Estimated by a model fitted to DFT

Formula & Symmetry & System & Method & Result \\
\hline
alpha-quartz SiO₂ & - & fluorine-phosphorus pair (Fᵢ–P_O) & surrogate HSE06 & association energy (P_O⁺ + Fᵢ⁻ ⇌ (P_O–Fᵢ)⁰, energy cost of separating the pair) 3.12 eV \\
Si & - & nickel-chromium pair (Niᵢ–Crᵢ) & ML-HSE06 & association energy (EF = Ev + Eg/2, energy cost of separating the pair) 0.22 eV \\
α-Al2O3 & R-3c & Sb on Al's site next to interstitial Fe & surrogate HSE06 & association energy (Sb_Al⁰ + Feᵢ⁰ ⇌ (Sb_Al–Feᵢ)⁰, energy cost of separating the pair) 0.86 eV \\
InP & - & yttrium-niobium pair (Y_In–Nb_In) & ML-estimated HSE06 & association energy (Nb_In⁺ + Y_In⁰ ⇌ (Nb_In–Y_In)⁺, energy cost of separating the pair) 0.06 eV \\
AlN & - & vacancy-potassium pair (v_Al–K_Al) & ML-estimated HSE06 & association energy (n-type limit, EF = Ec, energy cost of separating the pair) -1.29 eV \\
cubic BN & F-43m & chlorine-arsenic pair (Clᵢ–As_B) & ML-estimated HSE06 & association energy (As_B²⁺ + Clᵢ⁺ ⇌ (As_B–Clᵢ)³⁺, energy cost of separating the pair) -1.58 eV \\
o-HfO₂ & Pca2₁ & iron-nitrogen pair (Feᵢ–N_O) & ML-HSE06 & association energy (N_O⁰ + Feᵢ²⁺ ⇌ (N_O–Feᵢ)²⁺, energy cost of separating the pair) 1.38 eV \\
cubic diamond (C) & - & iron-silicon pair (Feᵢ–Si_C) & ML-estimated HSE06 & association energy (Si_C⁰ + Feᵢ²⁺ ⇌ (Si_C–Feᵢ)²⁺, energy cost of separating the pair) 0.48 eV \\
4H-SiC & - & silicon-nickel pair (Si_C–Ni_Si) & ML-estimated HSE06 & association energy (n-type limit, EF = Ec, energy cost of separating the pair) 0.47 eV \\
wurtzite GaN & P63mc & Ta on Ga's site next to Zn on Ga's site & estimated HSE06 & association energy (p-type limit, EF = Ev, energy cost of separating the pair) 0.74 eV \\
monoclinic ZrO₂ & - & niobium-manganese pair (Nb_Zr–Mn_Zr) & ML-HSE06 & association energy (Mn_Zr⁰ + Nb_Zr⁺ ⇌ (Mn_Zr–Nb_Zr)⁺, energy cost of separating the pair) 0.08 eV \\
2H-MoS2 & P63/mmc & B on Mo's site next to interstitial Cr & ML-estimated HSE06 & association energy (n-type limit, EF = Ec, energy cost of separating the pair) 2.33 eV \\